Estimated by a model fitted to DFT

Task: estimate the estimated r²SCAN+rVV10 result for the Ru₅Si₃(100)/PaAs₂(001) interface.
Answer: work of separation 3.2 J/m²

Q: What does estimated r²SCAN+rVV10 give for the TbZn(110)/cubic CdS(110) interface (remark: this method failed a lab check: work of separation)?
A: The work of separation is 1.8 J/m².